Surrogate-model predictions

ML-r2SCAN run on Ba2Cu4Ga3Al (P-4m2) finished: E_f = -0.22 eV atom⁻¹
ML-r2SCAN run on Zn₂Ge₃O₈ (P3̄, No. 147) (remark: without LO-TO splitting) finished: top zone-centre optical mode = 761 cm⁻¹
ML-r2SCAN+rVV10 run on C₁₃H₂₀BNO₂ (P1̄, No. 2) (remark: without LO-TO splitting) finished: top zone-centre optical mode = 3251 cm⁻¹
ML-rev-vdW-DF2 run on NaNbS₃ (R3̄, No. 148) finished: estimated bandgap energy = 1.15 eV
ML-r2SCAN+rVV10 with HSE06 band edges run on Ca₂Al₂O₅(110)/CaS(100) interface finished: valence band offset Ev(Ca₂Al₂O₅) − Ev(CaS) = -0.44 eV
ML-r2SCAN+rVV10 run on a-Ag–Si–Te (25 at.% Ag, 23 at.% Si and 52 at.% Te) (remark: a learned potential made the glass) finished: dens. = 5.80 g/cm³
ML-r2SCAN+D3 run on a-Ge–As–Se (37 at.% Ge, 16 at.% As and 47 at.% Se) (remark: a learned potential made the glass) finished: estimated gap without tail states = 1.44 eV
ML-r2SCAN with HSE06 band edges run on ScGa2 on ZnO(000-1) (remark: this method failed a lab check) finished: Schottky barrier Φn = 0.00 eV
ML-r2SCAN run on Ag₆GaSn (P4/mmm, No. 123) finished: plasma energy = 7.44 eV
an ML model of a learned potential run on a-Al₀.₅₃Si₀.₃₂Mg₀.₁₅Ox finished: dens. = 2.65 g/cm³
an ML model of a dielectric-dependent hybrid with spin–orbit coupling run on KTaO₃/SrₓPb₁₋ₓHfO₃ (x = 0.5) grown on NaNbO₃(001) (remark: this method failed a lab check) finished: valence band offset Ev(KTaO₃) − Ev(Sr₀.₅Pb₀.₅HfO₃) = -1.22 eV
ML-r2SCAN+rVV10 run on a-LaTiGeOx (La:Ti:Ge = 76:16:8) (remark: a learned potential made the glass) finished: dens. = 5.86 g/cm³